Surrogate-model predictions for possibly hypothetical materials (not simulated directly):

With an ML model of a learned potential, we obtain for amorphous La0.53Si0.25Ta0.22OxNy (N/(N+O) = 0.23) a mass density ρm of 6.03 g cm⁻³. Calculations on amorphous Si0.65Mg0.25Sr0.1O1.65 with an ML model of a learned potential yield a mass density ρm of 2.65 g cm⁻³. With an ML model of a learned potential, we obtain for amorphous Ge12Te88 a mass density ρm of 5.57 g cm⁻³. Calculations on amorphous Ga12S35Sb24Se29 with an ML model of a learned potential yield a mass density ρm of 4.42 g cm⁻³. Calculations on amorphous Te48Y43Al9 oxynitride with 23% N with an ML model of a learned potential yield a mass density ρm of 4.95 g cm⁻³. With an ML model of a learned potential, we obtain for amorphous Y0.58Si0.35La0.07OxNy (N/(N+O) = 0.32) a mass density ρm of 4.61 g cm⁻³. With an ML model of a learned potential, we obtain for amorphous Al52Mg36Si12 oxide a mass density ρm of 2.80 g cm⁻³. Calculations on amorphous Ge9S37Sb12Si17Te25 with an ML model of a learned potential yield a mass density ρm of 3.53 g cm⁻³. Calculations on amorphous S6Sb24Se70 with an ML model of a learned potential yield a mass density ρm of 4.81 g cm⁻³. Calculations on amorphous Ge25Ga6Se56Si13 with an ML model of a learned potential yield a mass density ρm of 4.10 g cm⁻³. With an ML model of a learned potential, we obtain for amorphous La60Al29Si11 oxide a mass density ρm of 5.07 g cm⁻³. Calculations on amorphous As66Mg20Al14 oxide with an ML model of a learned potential yield a mass density ρm of 3.43 g cm⁻³. Calculations on amorphous Si0.4La0.26Sc0.2Ta0.14O1.84 with an ML model of a learned potential yield a mass density ρm of 4.65 g cm⁻³. Calculations on amorphous Y31Si31Sc28Al10 oxide with an ML model of a learned potential yield a mass density ρm of 3.78 g cm⁻³. Calculations on amorphous Si82Mg18 oxynitride with 29% N with an ML model of a learned potential yield a mass density ρm of 2.60 g cm⁻³. With an ML model of a learned potential, we obtain for amorphous Ta0.67Si0.22Ti0.06Al0.05O2.31 a mass density ρm of 5.33 g cm⁻³.